Machine-learning estimates, not calculations

When C on Al's site next to interstitial H in wurtzite AlN is calculated with ML-HSE06 (remark: shallow levels aren't counted), the +2/0 ionization level above the VBM is 2.35 eV.
When Al in place of one C atom next to Be in place of one Si atom in 4H-SiC is calculated with surrogate HSE06 (remark: shallow levels aren't counted), the +3/+1 level relative to the VBM is 0.27 eV.
We ran estimated HSE06 on the first-neighbour pair formed by Ca on the Zr sublattice and the In_Zr substitutional defect in monoclinic ZrO2 (P21/c) (remark: shallow levels aren't counted) and found that its transition level above valence band (0/-1) is 0.84 eV.
When a complex of a single Zr atom replacing Si and a single Al atom replacing Si at nearest-neighbour separation in orthorhombic Si2N2O is calculated with ML-predicted HSE06 (remark: shallow levels aren't counted), the location of ε(-1/-2) above the valence band edge is 6.35 eV.
We ran surrogate HSE06 on interstitial sodium beside a fluorine atom occupying an oxygen site in β-Ga2O3 (remark: shallow levels aren't counted) and found that its position of the +2/0 level above the VBM is 4.16 eV.
We ran ML-HSE06 on Y on the B sublattice in the first coordination shell of one H atom in an interstitial position in c-BN (remark: shallow levels aren't counted) and found that its thermodynamic charge transition level (+1/-1) from the valence band is 4.26 eV.
We ran ML-estimated HSE06 on a single Na atom replacing Sn next to F at an interstitial site in alpha-SnO (P4/nmm) (remark: shallow levels aren't counted) and found that its -1/-2 level relative to the VBM is 0.42 eV.
When the Cl_O-La_i pair in A-La2O3 is calculated with ML-HSE06 (remark: shallow levels aren't counted), the ε(+4/+2) − E_V is 4.14 eV.
We ran ML-predicted HSE06 on S on O's site next to interstitial Li in alpha-Al2O3 (remark: shallow levels aren't counted) and found that its transition level above valence band (+3/+2) is 1.31 eV.
We ran estimated HSE06 on substitutional Sc on the Hf sublattice next to Si at a Hf site in o-HfO2 (Pca21) (remark: shallow levels aren't counted) and found that its transition level above valence band (-1/-2) is 5.1 eV.
When W on the Ga site beside substitutional Fe on the Ga sublattice in wurtzite GaN is calculated with estimated HSE06 (remark: shallow levels aren't counted), the position of the +3/+2 level above the VBM is 0.91 eV.
When the Ca_In-N_O complex in bixbyite In2O3 is calculated with ML-estimated HSE06 (remark: shallow levels aren't counted), the position of the +2/+1 level above the VBM is 1.76 eV.
We ran ML-estimated HSE06 on an oxygen interstitial beside a Cu_i interstitial in α-quartz SiO2 (remark: shallow levels aren't counted) and found that its E(-1/-3) − E_VBM is 7.68 eV.
We ran estimated HSE06 on the Be_Mg-Sb_Mg pair in rock-salt MgO (remark: shallow levels aren't counted) and found that its +1/-1 level, VBM-referenced is 5.28 eV.
When Na on Ti's site next to Na on Ti's site in anatase TiO2 is calculated with ML-estimated HSE06 (remark: shallow levels aren't counted), the 0/-1 ionization level above the VBM is 1.19 eV.
When substitutional Ga on the O sublattice beside As at a Ge site in rutile GeO2 is calculated with surrogate HSE06 (remark: shallow levels aren't counted), the +2/+1 thermodynamic level (from VBM) is 1.79 eV.